Estimates, from a fitted model

For each compound: ML-estimated high-frequency permittivity; ML-estimated enthalpy of formation [eV/atom]
Pr₀.₉₄Y₀.₀₆Br₃ (praseodymium yttrium bromide), 4.12 -2.31
Na₃Hf₂I₈Cl₃, 3.81 -1.43
BiGaOS₂, 8.5 -0.98
K₄Fe₂Si₄O₁₃, 2.68 -2.62
CdCr₂O₃.₉₂Cs₀.₀₈, 4.49 -2.13
K₃Dy₂I₉ (potassium dysprosium iodide), 3.61 -1.63
Sr6P6S17, 4.64 -1.34
LuRbLiCoF7, 2.10 -3.33
Cs₃N (cesium nitride), 5.7 -0.11
IrI₃ (iridium iodide), 7.2 -0.22
Ca₂Yb₆MnMoO₁₅, 4.21 -3.28
In₂Ga₂FeCuSe₈, 7.5 -0.61
Al₀.₆₄In₀.₁₃Ga₀.₂₂₇₇Au₀.₀₀₂₃N, 4.57 -1.20
RbZnCl₃ (rubidium zinc chloride), 2.62 -1.84
Bi₂S₀.₇₅Te₂.₂₅, 27.7 -0.20
NiIrCl₆ (nickel iridium chloride) (R3̄, #148), 5.6 -0.72